Estimated by a model fitted to DFT

formula & symmetry & system & method & remark & result \\
\hline
4H-SiC & - & complex formed by a F interstitial defect and Mg on the C site & ML-predicted HSE06 hybrid DFT & - & association energy for Mg_{C}^-2 + F_{i}^-1 → (Mg_{C}–F_{i})^-3 (energy released on pairing) -0.21 eV \\
zinc-blende ZnS & - & complex formed by Li on the Zn site and As on the S site & estimated HSE06 hybrid DFT & - & association energy for neutral defects (energy released on pairing) 1.28 eV \\
corundum Al2O3 & R-3c, No. 167 & Fe hopping between interstitial positions, neutral charge state & surrogate r2SCAN meta-GGA & - & migration barrier 2.08 eV \\
C & Fd-3m, No. 227 & complex formed by substitutional Y and substitutional Ga & estimated HSE06 hybrid DFT & - & association energy for Fermi energy at the valence band edge (energy released on pairing) 4.39 eV \\
baddeleyite-type HfO2 & - & complex formed by a Cu interstitial defect and Mo on the Hf site & ML-estimated HSE06 hybrid DFT & - & association energy for Mo_{Hf}^-1 + Cu_{i}^+1 → (Mo_{Hf}–Cu_{i})^0 (energy released on pairing) 0.77 eV \\
beta-Ga2O3 & C2/m & Br on O's site next to Cd on Ga's site & estimated HSE06 hybrid DFT & shallow levels aren't counted & transition level ε(+2/+1) measured from the VBM 0.38 eV \\
BAs & F-43m & H migration by the interstitial mechanism, zinc-blende, charge +1 & ML-predicted HSE06 hybrid DFT & - & migration barrier 0.61 eV \\
diamond cubic Si & Fd-3m & Ag on Si's site next to interstitial O & estimated HSE06 hybrid DFT & - & association energy for neutral defects (energy released on pairing) 0.5 eV \\
cubic CaF2 & - & complex formed by a C interstitial defect and Lu on the Ca site & surrogate HSE06 hybrid DFT & - & association energy for Lu_{Ca}^+1 + C_{i}^+2 → (Lu_{Ca}–C_{i})^+3 (energy released on pairing) -0.69 eV \\
beta-Si3N4 & P63/m & C on Si's site next to Sc on Si's site & ML-HSE06 hybrid DFT & - & association energy for C_{Si}^-1 + Sc_{Si}^-1 → (C_{Si}–Sc_{Si})^-2 (energy released on pairing) 0.34 eV \\
monoclinic ZrO2 & - & complex formed by a vacancy on the Zr sublattice and Sn on the Zr site & ML-predicted HSE06 hybrid DFT & shallow levels aren't counted & transition level ε(-4/-6) measured from the VBM 4.75 eV \\
Si2N2O & Cmc2_1, No. 36 & complex formed by Ga on the O site and C on the Si site & surrogate HSE06 hybrid DFT & shallow levels aren't counted & transition level ε(+3/+2) measured from the VBM 0.88 eV \\
bixbyite In2O3 & Ia-3, No. 206 & complex formed by Na on the In site and Cu on the In site & surrogate HSE06 hybrid DFT & shallow levels aren't counted & transition level ε(-1/-2) measured from the VBM 1.43 eV \\
hafnon (HfSiO4) & - & complex formed by a vacancy on the Si sublattice and C on the Si site & ML-HSE06 hybrid DFT & - & association energy for C_{Si}^0 + V_{Si}^-4 → (C_{Si}–V_{Si})^-4 (energy released on pairing) 0.57 eV \\
zinc-blende GaAs & F-43m, No. 216 & complex formed by Sn on the Ga site and Hf on the Ga site & ML-predicted HSE06 hybrid DFT & - & association energy for Hf_{Ga}^+1 + Sn_{Ga}^+1 → (Hf_{Ga}–Sn_{Ga})^+2 (energy released on pairing) -0.28 eV \\
ordered Hf0.5Zr0.5O2 & Pc, No. 7 & complex formed by Ti on the Hf site and Sr on the Hf site, chemically ordered alloy & ML-predicted HSE06 hybrid DFT & - & association energy for neutral defects (energy released on pairing) 0.69 eV \\
tetragonal SrTiO3 & I4/mcm & Lu on Sr's site next to W on Ti's site & ML-predicted HSE06 hybrid DFT & - & association energy for Lu_{Sr}^+1 + W_{Ti}^0 → (Lu_{Sr}–W_{Ti})^+1 (energy released on pairing) -0.11 eV \\
hexagonal La2O3 & - & complex formed by Sn on the La site and Re on the La site & surrogate HSE06 hybrid DFT & shallow levels aren't counted & transition level ε(-1/-2) measured from the VBM 4.57 eV \\
rutile TiO2 & - & complex formed by a Be interstitial defect and Ge on the Ti site & surrogate HSE06 hybrid DFT & shallow levels aren't counted & transition level ε(+2/+1) measured from the VBM 3.1 eV \\
orthorhombic NiSi & Pnma, No. 62 & Fe–vacancy pair moving on the Ni sublattice & ML-r2SCAN meta-GGA & - & migration barrier 2.59 eV \\
h-BN & P63/mmc & Ge on B's site next to interstitial Ni & ML-predicted HSE06 hybrid DFT & - & association energy for Ge_{B}^0 + Ni_{i}^0 → (Ge_{B}–Ni_{i})^0 (energy released on pairing) 1.39 eV \\
cuprite Cu2O & Pn-3m, No. 224 & N hopping between interstitial positions, 1+ charge state & ML-predicted r2SCAN meta-GGA & - & migration barrier 1.05 eV \\
α-quartz SiO2 & P3_221, No. 154 & complex formed by Y on the Si site and Ge on the Si site & ML-predicted HSE06 hybrid DFT & shallow levels aren't counted & transition level ε(0/-1) measured from the VBM 2.09 eV \\
wurtzite ZnO & P6_3mc, No. 186 & complex formed by Si on the O site and Hf on the Zn site & ML-HSE06 hybrid DFT & - & association energy for Hf_{Zn}^+2 + Si_{O}^0 → (Hf_{Zn}–Si_{O})^+2 (energy released on pairing) 0.18 eV \\